PbY(AlO3)2 (C2/c) by ML-r2SCAN → vibrational free energy (50 K) 70.1 meV/atom